Predictions of a model fitted to DFT.

With ML-r2SCAN, we obtain for Ti3Fe6Si3Ge (space group Pmmn) a cohesive energy of 5.08 eV/atom.